Estimates, from a fitted model

Each compound, then its ML-estimated band gap [eV]
Zn0.95Fe0.05As2 | 1.0
Ca3GaN3 | 1.8
AlSb0.86As0.14 | 1.6
Sr0.8La0.2P4 | 1.5
KAs(SeS3)2 | 2.2
monoclinic K2Zn0.1Mg0.9H20Se2O18 (P2_1/c) | 5.6
Ga6SbN5 | 1.3
AlFe(BiO3)2 | 2.4